Rough figures, taken from calculations and perturbed at random

approximate DFT-HSE06 run on rutile titanium(IV) oxide, interstitial B diffusion, 3+ charge state finished: E_m along [0 0 1] = 0.37 eV
approximate DFT-r2SCAN run on gallium mononitride, diffusion of Ga-site Ca via Ga vacancies, 4- charge state (remark: The guest and the vacancy have formal charges of one sign, so they may repel, and be kept together only by the definition) finished: 2D migration barrier in the (0 0 1) plane = 2.21 eV
approximate DFT-r2SCAN run on C54 titanium disilicide, diffusion of Ti-site Pt via Ti vacancies finished: E_m along [0 1 1] = 4.72 eV
approximate DFT-r2SCAN run on ZrSiO4 (space group I41/amd), Cr migration by the interstitial mechanism, zircon-type, charge +3, unpaired electrons: 3 finished: E_m along [0 0 1] = 1.03 eV
approximate DFT-r2SCAN run on ZrO2 (space group P42/nmc), Li migration by the interstitial mechanism, tetragonal, charge +1 (remark: The r2SCAN search in the smaller supercell gave a path whose top lies 1.9 eV above this path's highest saddle in that same cell; r2SCAN's barrier changed by +1.64 eV from the smaller supercell to the larger, so it may not be converged in the cell's size; With this defect the whole of the smaller supercell can distort from the tetragonal structure, and fall in r2SCAN by 0.6 eV) finished: migration barrier for 3D percolation = 1.67 eV
approximate DFT-HSE06 run on gallium monophosphide, diffusion of Ga-site Ti via Ga vacancies, 2- charge state finished: migration barrier for 3D percolation = 2.14 eV
approximate DFT-HSE06 run on zinc monoselenide, interstitial Sb diffusion, 3+ charge state finished: migration barrier for 3D percolation = 0.31 eV
approximate DFT-HSE06 run on AlAs (space group F-43m), Br migration by the interstitial mechanism, zinc-blende, charge -1 finished: migration barrier for 3D percolation = 0.68 eV